Machine-learning estimates, not calculations

- low quartz (SiO2), complex of a Be atom occupying a Si site and substitutional Sn on the Si sublattice: surrogate HSE06 binding energy (positive if they attract) (Fermi level at mid-gap) 0.3 eV
- 4H-SiC, F_C-Sc_C complex: surrogate HSE06 binding energy (positive if they attract) (between neutral defects) 3.26 eV